Q: What does ML-r2SCAN+rVV10 give for a Ga(010)/B-terminated aluminium diboride-type HfB₂(0001) stack (remark: this method failed a lab check)?
A: The work of separation is 3.0 J/m².

Q: What does ML-r2SCAN+rVV10 give for a Fe(110)/δ-MoN-type MoN(10−11) stack (remark: this method failed a lab check)?
A: The work of separation is 4.0 J/m².

Task: estimate the ML-r2SCAN+rVV10 result for Pt(111) on YAlO3(010) (orthorhombic perovskite structure) (remark: this method failed a lab check).
Answer: work of separation 1.9 J/m²

Q: What does ML-r2SCAN+rVV10 give for Y(0001) on BaF2(110) (fluorite structure) (remark: this method failed a lab check)?
A: The work of separation is 0.8 J/m².

Q: What does ML-r2SCAN+rVV10 give for a Rh(001)/FeB-type ZrSi(210) stack (remark: this method failed a lab check)?
A: The work of separation is 4.9 J/m².

Q: What does ML-r2SCAN+rVV10 give for an Ir(001)/rock salt-type HfC(110) stack (remark: this method failed a lab check)?
A: The work of separation is 5.4 J/m².

Q: What does ML-r2SCAN+rVV10 give for an Ir(111)/niobium monoxide-type NbO(110) stack (remark: this method failed a lab check)?
A: The work of separation is 4.0 J/m².

Q: What does ML-r2SCAN+rVV10 give for an Ag(111)/rock salt-type TaC(001) stack (remark: this method failed a lab check)?
A: The work of separation is 1.7 J/m².

Task: estimate the ML-r2SCAN+rVV10 result for a Sr(111)/B-terminated CuAl2-type Mo₂B(001) stack (remark: this method failed a lab check).
Answer: work of separation 2.1 J/m²

Task: estimate the ML-r2SCAN+rVV10 result for a Rh(001)/C-terminated tungsten carbide-type MoC(0001) stack (remark: this method failed a lab check).
Answer: work of separation 6.3 J/m²

Q: What does ML-r2SCAN+rVV10 give for a Tl(0001)/monazite-type LaPO₄(010) stack (remark: this method failed a lab check)?
A: The work of separation is 0.4 J/m².

Task: estimate the ML-r2SCAN+rVV10 result for an Al(001)/rutile-type IrO₂(110) stack (remark: this method failed a lab check).
Answer: work of separation 3.9 J/m²